Estimated by a model fitted to DFT

Formula & Functional & W_sep [J m⁻²] \\
\hline
cubic SiGe(110)/tetragonal WO3(001) & surrogate r2SCAN+rVV10 & 1.1 \\